# Values estimated by a neural network for possibly hypothetical materials

Q: What does ML-r2SCAN+rVV10 give for Ag (111) deposited on CaMoO4 (001) (scheelite type) (remark: this method failed a lab check)?
A: The work of separation is 0.48 J/m².